Properties predicted by machine learning for possibly hypothetical materials.

## (2-10) triclinic ordered Ag2Te0.5Se0.5 surface [P-1]
ML-DFT (r2SCAN) results
surface energy: 0.26 J/m²